Estimates, from a fitted model

compound | ML-estimated zero-frequency dielectric constant
BaTi0.72Hf0.28O3 = 130
Ba4Er4Bi2O13 = 30
CdTeS3 = 21
Gd2MnCoS6 (P21/c) = 20
Ba2InNbLa0.0342Y0.0018O6.054 = 30
WCl2 = 5.8
WSr3N4 = 13
Mn3Rb3BF12 = 6.9
Co2La2K2O7 = 16
GdRb3Si2O7 = 8
Sc2Fe0.6Ni0.4S4 = 15
Ba3La2S5Cl2 = 14
Cd3Te2Br2 = 11
ZnN2 = 7.7
Nb2Ca4O9 = 17
SrGeIrO5 = 13